Estimates from a network trained on simulations for possibly hypothetical materials

crystal & functional & remark & estimated band gap Eg excluding band-tail states [eV] \\
\hline
As₁₆Sb₃₂S₅₂ glass & ML-HSE06 & a learned potential made the glass & 2.16 \\